This document contains no calculations or measurements, only machine-learned estimates of what each named method would give. Some random noise has been added.

Question: For the Hf_i–O_i pair in zinc-blende GeSi (an ordered alloy), what is the complex binding energy for neutral pair from neutral constituents (isolated defects minus complex) in estimated HSE06? Answer: 1.0 eV.
If you need the binding energy (> 0 is attractive) for neutral defects for a nearest-neighbor N_i–As_Ge pair in zinc blende Si0.5Ge0.5 (ordered alloy), estimated HSE06 gives about 1.5 eV.
Density functional theory with estimated HSE06 puts the interstitial-to-cluster binding energy for the defect in diamond cubic Si made by adding a single hydrogen interstitial to the dopant-decorated vacancy Ge4V (remark: all defects neutral) at 2.19 eV.
Here the complex binding energy (isolated defects minus complex) for neutral defects for a defect pair of interstitial vanadium and a Zn substitutional in silicon-I is given by estimated HSE06 as 2.3 eV.
Note on Ag on Ge's site next to Sr on Si's site in zinc-blende SiGe (F-43m, an ordered alloy): binding energy (positive if they attract) (between neutral defects) with estimated HSE06 is 1.5 eV.
Our estimated HSE06 estimate of the binding energy of the added interstitial for an extra platinum atom between lattice sites added to a cluster of one S substituted next to a vacancy in Ge (remark: all defects neutral) is about 3.7 eV.
Entry for Be$_{Ge}$-Cd$_{Ge}$ in zinc-blende Si$_{0.5}$Ge$_{0.5}$ (F$\bar{4}$3m, #216, an ordered alloy): estimated HSE06 pairing energy for neutral pair from neutral constituents (isolated defects minus complex) = about 0.76 eV.
Estimated HSE06 predicts the binding energy (positive if they attract) (between neutral defects) for the aluminum–carbon complex (Al_{Ge}–C_{i}) in diamond-cubic germanium to be about 0.9 eV.
